Within ML-DFT (r2SCAN), CaIr₂Al₃ (Cmcm, orthorhombic) is found to have a lowest plasma frequency of 3.3 eV.
CaSr₉Ge₂ (R3̄m, rhombohedral) was studied in ML-DFT (r2SCAN), where its lowest plasma frequency equals 1.3 eV.
HfTi3 (Pmmn) was studied in ML-DFT (r2SCAN), where its lowest plasma frequency equals 3.2 eV.
AlGa14SnIr7Pt16 (P4mm) was studied in ML-DFT (r2SCAN), where its lowest plasma frequency equals 3.3 eV.
MnGa₂B₆ (P6̄2m, hexagonal) was studied in ML-DFT (r2SCAN), where its lowest plasma frequency equals 2.7 eV.
Within ML-DFT (r2SCAN), Mg₂Ir₃Fe (R3̄m, rhombohedral) is found to have a lowest plasma frequency of 2.7 eV.
Within ML-DFT (r2SCAN), Y2Ta18Al2Cr3Cu11 (Cm) is found to have a lowest plasma frequency of 1.4 eV.
Nb₂IrPt₆ (C2/m, monoclinic) was studied in ML-DFT (r2SCAN), where its lowest plasma frequency equals 3.0 eV.
Ca2UBi5 (I4/mmm) was studied in ML-r2SCAN+rVV10, where its lowest plasma frequency equals 2.9 eV.
Within ML-DFT (r2SCAN), Ti₅Si₃B (P6₃/mcm, hexagonal) is found to have a lowest plasma frequency of 2.3 eV.
TmZnNa (P6₃/mmc, hexagonal) was studied in ML-DFT (r2SCAN), where its lowest plasma frequency equals 3.0 eV.
Within ML-DFT (r2SCAN), La2Ge3Sb2P3 (C2) is found to have a lowest plasma frequency of 1.2 eV.
Within ML-DFT (r2SCAN), V₅Zn₂Si (I4/mmm, tetragonal) is found to have a lowest plasma frequency of 2.2 eV.
La5AsS5 (C2/m) was studied in ML-r2SCAN+rVV10, where its lowest plasma frequency equals 2.9 eV.
Sc2In5Ga5Co2 (P4/mmm) was studied in ML-DFT (r2SCAN), where its lowest plasma frequency equals 2.6 eV.
Pd5Ru6Si (Immm) was studied in ML-DFT (r2SCAN), where its lowest plasma frequency equals 3.2 eV.